Surrogate-model predictions

surrogate r²SCAN predicts that W migration by the vacancy mechanism in SiC (F-43m) (3C, on C's site, paired with a vacancy of C, charge +1) has a migration barrier of 4.68 eV.
ML-HSE gives interstitial Ti (Ti_i) diffusion in zinc blende GaSb (+2 charge state) a migration barrier of 1.28 eV.
ML-estimated r²SCAN gives Ta migration by the vacancy mechanism in CdTe (F-43m) (zinc-blende, on Cd's site, paired with a vacancy of Cd, charge -2) a migration barrier of 1.44 eV.